# Estimates from a network trained on simulations for materials that may not exist (not simulated directly)

β-AlGaO3/β-Al0.75Ga1.25O3 on β-Al0.5Ga1.5O3(001)
functional: an ML model of a dielectric-dependent hybrid with spin–orbit coupling
remark: this method failed a lab check
electron barrier from the first layer into the second: -0.28 eV

cadmium(0001) bonded to orthorhombic perovskite-type calcium zirconate (001)
functional: ML-r2SCAN+rVV10
remark: this method failed a lab check
work of separation: 0.62 J/m²

La2Pt2Au (P4/mbm)
functional: ML-r²SCAN
shear modulus: 24.7 GPa

Heusler Co2FeGa(100) grown on wurtzite-stannite Cu2MgSiSe4(010)
functional: ML-r2SCAN+rVV10
remark: this method failed a lab check
work of separation: 1.82 J/m²

Ba3CoP2O9 (P6_3/mmc, No. 194), (10-10) facet
functional: ML-r²SCAN
adsorption energy of O by r2SCAN: 2.20 eV

NiIrAs (P4/nmm, No. 129)
functional: ML-r²SCAN
bulk modulus: 220 GPa

Zr (zirconium) (P6/mmm, No. 191), dilute Sb impurity
functional: ML-r²SCAN
heat of solution from its element: -1.50 eV

LiMnSnS4 (Pc)
functional: ML-r2SCAN+rVV10
remark: without LO-TO splitting
highest zone-center phonon: 382 cm⁻¹

silver niobate/CaHfxSn1−xO3 (x = 0.25) heterojunction, coherently strained to (001)-oriented Ba0.5Ca0.5Sn0.75Ti0.25O3
functional: an ML model of a dielectric-dependent hybrid with spin–orbit coupling
remark: this method failed a lab check
electron barrier from the first layer into the second: 1.87 eV

tetragonal BaCu2O2(001) grown on tetragonal BST50(110) [perovskite (100)]
functional: ML-r2SCAN+rVV10 with HSE06 band edges
valence offset (film less substrate): 0.99 eV

Cr6InAs (Pm-3), (221) surface
functional: ML-r²SCAN
work function: 4.05 eV

RbHP2O6 (C2/c, No. 15)
functional: ML-r2SCAN+U
electron effective mass: 0.53 electron masses

a-SiO2/thorium oxide/a-HfO2 heterostructure with an interlayer cation sheet density of 10.9×10¹⁴ cm⁻²
functional: ML-r²SCAN
remark: a learned potential made the glass; this method failed a lab check; the HfO2 is largely crystalline
threshold shift: -0.413 V

Ca3Ni8Sb (R-3m, No. 166), nickel vacancy diffusion, path: the easiest
functional: ML-r2SCAN on a learned potential's paths
migration barrier: 1.16 eV

amorphous Hf49Nb40Y11 oxide
functional: ML-r2SCAN+rVV10
remark: a learned potential made the glass
density: 6.88 g/cm³

BiTaSe4 (Pnna, No. 52)
functional: ML-r²SCAN
remark: without LO-TO splitting
highest zone-center phonon: 252 cm⁻¹